Task: estimate the ML-r²SCAN result for amorphous Co58Fe23Nb14Ta5 (remark: a learned potential made the glass; the modulus is about 15% above a fully relaxed glass's).
Answer: E-modulus 158 GPa

Q: What does ML-r²SCAN give for the (101̄) Y₂PdGa surface (P2₁/m)?
A: The E_surf is 1.10 J/m².

Task: estimate the ML-r2SCAN+rVV10 result for a film of LaAsTe(101) on NiSb(101̄0) (remark: this method failed a lab check).
Answer: ideal work of separation 0.75 J/m²

Q: What does ML-r2SCAN with HSE06 band edges give for a gallium substitutional on oxygen in Hg₂CdO₄ (I4₁/a) (remark: further charges may be stable)?
A: The (0/-1) level relative to the valence band maximum is 1.49 eV.

Q: What does ML-r2SCAN+rVV10 with HSE06 band edges give for TiAl(101) on SrMoO4(001) (scheelite structure)?
A: The E_c − E_F at the interface is 0.60 eV.

Task: estimate the ML-r2SCAN+rVV10 result for glassy hafnium-germanium (61 at.% Hf and 39 at.% Ge, density 2.143 g/cm³) (remark: a learned potential made the glass).
Answer: formation energy per atom -0.49 eV/atom

Q: What does ML-r²SCAN give for amorphous Al94B6 oxynitride with 23% N (remark: a learned potential made the glass)?
A: The DC dielectric constant is 8.7.

Task: estimate the ML-PBEsol result for the (001) surface of NbV2C3 (Immm).
Answer: workfunction 4.01 eV